At the ML-DFT (r2SCAN) level, the (001) face of strontium pyroniobate (Sr₂Nb₂O₇) (space group P2₁) (from the bulk band edges) shows an ionization energy of 6.33 eV.
At the ML-DFT (r2SCAN) level, RbW₃O₇F₅ (space group C2/m) shows a r2SCAN-calculated ε_inf of 3.24.
At the ML-HSE06 + spin-orbit coupling level, Al0.8125Ga0.1875As/Si0.28125Ge0.71875 on GaAs(001) (remark: this method failed a lab check) shows a CBO (Si₀.₂₈₁₂₅Ge₀.₇₁₈₇₅ − Al₀.₈₁₂₅Ga₀.₁₈₇₅As) of -0.13 eV.
At the ML model of a learned potential level, amorphous As39Al5Ga28Te28 shows a volumetric mass density of 4.92 g cm⁻³.
According to ML-r2SCAN+rVV10, monolayer ZrSe2 on TiN(110) has an unrelaxed work of adhesion of 1.49 J/m2.
According to ML-DFT (r2SCAN), MgCo₄Ru (011) (space group Cmmm) has an E_surf of 2.10 J/m2.
At the ML-DFT (r2SCAN) level, SrFeIrAl5 (space group Imm2) shows a modulus of rigidity of 48.5 GPa.
At the ML-r2SCAN+rVV10 level, monolayer bismuth oxychloride on a titanium diselenide electrode shows an unrelaxed work of adhesion of 0.22 J/m2.
According to an ML model of the study of adsorption in HSE06+D4 (starting from r2SCAN's structures), Pr₂VSbO₈ (100) (space group I4̄m2) has an OH adsorption energy (HSE06+D4) of 2.23 eV.
According to ML-r2SCAN with hybrid band edges, amorphous Al0.6Hf0.4O1.46N0.16 on Si (remark: a learned potential made the glass; this method failed a lab check) has an electron tunneling barrier of 1.43 eV.
According to ML-DFT (r2SCAN), the neutral point defect V_Ni in Al₆NiRuPt₂ (space group P6₃/mmc) (Ni-rich chemical potentials) has a defect formation enthalpy ΔHf of 1.55 eV.
At the ML-DFT (r2SCAN) level, Sc4PtAg5 (space group P4/mmm) shows a modulus of rigidity of 32.3 GPa.
According to ML-hybrid DFT (HSE06), GeVO4 (space group P-1) has an estimated band gap of 2.74 eV.
At the ML-DFT (r2SCAN) level, ThPuRh6 (space group P63/mmc) shows a bulk modulus B0 of 184 GPa.
According to ML-r2SCAN+rVV10, amorphous Si16S53Te31 (remark: a learned potential made the glass) has an elastic modulus of 14.7 GPa.
At the ML-DFT (r2SCAN) level, Ca₃Y₂HfGe₃P₆ (space group Fmmm) shows a modulus of rigidity of 48.4 GPa.
At the ML-hybrid DFT (HSE06) level, CePu₂BrCl₂F₉ (space group Pmm2) shows an estimated band gap of 1.31 eV.
According to ML-hybrid DFT (HSE06), Na₂Nb₄Mo₂O₁₇ (space group P3̄m1) has an estimated band gap of 3.41 eV.
According to ML-DFT (r2SCAN), a pair of Au_Mn and Mn_Au antisite defects in Au₃Mn (space group Pmmn) (charge: 0) has a total energy change on exchanging the positions of two nearby atoms of 0.20 eV.
According to ML-DFT (r2SCAN), the (111) surface of Ba2IrGa7 (space group P4/mmm) has a workfunction of 3.20 eV.
At the ML-r2SCAN with HSE06's shift level, amorphous Y₄₃O₄₂.₂N₁₄.₈ (remark: a learned potential made the glass; this method failed a lab check) shows an estimated band gap energy by the Tauc method of 3.24 eV.
At the ML-DFT (r2SCAN) level, crystalline NbScN₂ deposited on a-ZrO₂ (remark: a learned potential made the glass) shows an unrelaxed W_sep of 2.20 J/m2.
According to ML-r2SCAN on a learned potential's paths, interstitial Ir diffusion in VMn₃Ir₄ (space group P4̄m2) (path: the easiest) has an E_mig of 0.77 eV.
At the ML-DFT (r2SCAN) level, Ag9Au2Zn (space group P4/mmm) shows a plasma energy of 7.86 eV.